Surrogate-model predictions

Co_int^+3 in BN (zinc-blende) was studied in estimated r2SCAN, where its migration barrier equals 3.34 eV. Within surrogate HSE06, the Nb_Y-V_Y pair in charge state -2 in bixbyite Y2O3 is found to have a migration barrier of 2.86 eV. Within estimated r2SCAN, Pd interstitial in charge state +1 in GeO2 (P3121) (α-quartz) is found to have a migration barrier of 0.47 eV. The -2 state of interstitially diffusing C in Si2N2O (orthorhombic) was studied in ML-predicted HSE06, where its migration barrier equals 1.94 eV. Within surrogate HSE06, Se hopping via vacancies in CdTe (F-43m) (zinc-blende, on Te's site, paired with a vacancy of Te, charge -2) is found to have a migration barrier of 1.9 eV. Substitutional Cl on the N sublattice diffusing with a N vacancy with charge +3 in AlN (P63mc) (wurtzite) was studied in ML-r2SCAN, where its rate-limiting migration barrier equals 4.52 eV. Mobile interstitial Cd in the +2 charge state in Al2O3 (C2/m) (θ-phase) was studied in surrogate r2SCAN, where its migration barrier equals 0.84 eV. Within surrogate r2SCAN, Te-site As with an adjacent Te vacancy carrying total charge +1 in ZnTe (F-43m) (zinc-blende) is found to have a long-range migration barrier of 1.52 eV. The -2 state of B on interstitial sites in C (Fd-3m) (diamond-cubic) was studied in surrogate r2SCAN, where its long-range migration barrier equals 2.68 eV. Fe_int carrying total charge +3 in ZrO2 (P42/nmc) (tetragonal) was studied in ML-r2SCAN, where its migration barrier equals 2.33 eV. Te migration by the vacancy mechanism in TiO2 (I41/amd) (anatase, on O's site, paired with a vacancy of O, charge 0) was studied in ML-r2SCAN, where its migration enthalpy equals 3.01 eV. Within ML-r2SCAN, Nb migration by the interstitial mechanism in InP (F-43m) (zinc-blende, charge +1) is found to have an energy barrier for diffusion (excluding formation) of 1.14 eV.